Estimates, from a fitted model

# ML-estimated bandgap [eV]; ML-estimated polycrystalline Young's modulus [gigapascals]; ML-estimated total thermal conductivity [W/(cm K)]; ML-estimated volume per atom [Å³]; ML-estimated formation energy [eV/atom]
AgOSbTe is 0.65 52 0.0111 21 -0.59
Ca0.9Ba0.1HBr is 5.0 49 0.0174 20 -1.6
Cd0.6Mg0.4Se is 2.6 42 0.0287 27 -1.0
NaB3P1.25As0.75S10 is 3.0 27 0.0156 22 -0.53
K2Zn2S3 is 3.7 47 0.0176 24 -1.2
Y0.9La0.1VO4 is 3.7 130 0.080 13.5 -3.2
ZnCuO3 is 1.8 140 0.059 10.3 -1.0
GaSe0.45Te0.55 is 1.6 43 0.070 27 -0.67